# Predictions of a model fitted to DFT for real and hypothetical materials

Al0.5Ga0.5As/MgS0.8125Se0.1875 on GaAs(110) / ML-HSE06 + SOC (remark: this method failed a lab check) / conduction band offset ΔE_c (positive if lower in Al0.5Ga0.5As) -0.02 eV
TiMnN2 [P4/mmm], (001) surface / an ML model of the study of adsorption in HSE06+D4 (starting from r²SCAN's structures) / E_ads of OH (HSE06+D4) -0.34 eV
CrFe2N3 [Cmce, #64], (001) surface plane / ML-DFT (PBEsol) / WF 4.72 eV
BaLa2Mg3 [P4/mmm] / ML-r2SCAN meta-GGA / predicted band-gap energy 0.00 eV